Estimated by a model fitted to DFT

When R-3m MoB2(01-12) on I4/mmm Ba2SnO4(001) is calculated with ML-estimated r2SCAN+rVV10 (remark: this method failed a lab check: work of separation), the work of separation is 1.12 J/m^2. When Pnma Cr3C(001) on R-3m RbErO2(10-14) is calculated with ML-estimated r2SCAN+rVV10 (remark: this method failed a lab check: work of separation), the work of separation is 1.45 J/m^2. We ran ML-estimated r2SCAN+rVV10 on P213 PtAl(110) on P212121 Ag2GeO3(001) (remark: this method failed a lab check: work of separation) and found that its work of separation is 2.87 J/m^2. When Pm-3m HoRh(110) on Pnma CaZrO3(100) is calculated with ML-estimated r2SCAN+rVV10 (remark: this method failed a lab check: work of separation), the work of separation is 1.91 J/m^2. We ran ML-estimated r2SCAN+rVV10 on a film of CsCl-type TbZn(110) on C49 ZrSi₂(021) and found that its work of separation is 2.44 J/m^2. We ran ML-estimated r2SCAN+rVV10 on a film of tetragonal SrTiN₂(001) on trigonal CaZn₂P₂(10-11) and found that its work of separation is 1.11 J/m^2. We ran ML-estimated r2SCAN+rVV10 on Zn(0001) on top of MoB₂(10−14) (remark: this method has passed no lab check, and failed one on pairs that react) and found that its work of separation is 2.05 J/m^2. When a film of orthorhombic FeP₂(001) on rhombohedral Fe₂O₃(01-12) is calculated with ML-estimated r2SCAN+rVV10, the work of separation is 1.93 J/m^2. When a film of tetragonal Zr₂Si(101) on cubic NbO(100) is calculated with ML-estimated r2SCAN+rVV10, the work of separation is 3.08 J/m^2. When a film of fcc Ni(111) on cubic YIr₂(111) is calculated with ML-estimated r2SCAN+rVV10, the work of separation is 3.54 J/m^2. We ran ML-estimated r2SCAN+rVV10 on a film of tetragonal Si₃Ge(112) [diamond structure (110)] on orthorhombic perovskite NaMgF₃(001) and found that its work of separation is 0.9 J/m^2. We ran ML-estimated r2SCAN+rVV10 on a film of wolframite InNbO₄(110) on hexagonal LiO(11-20) and found that its work of separation is 1.64 J/m^2.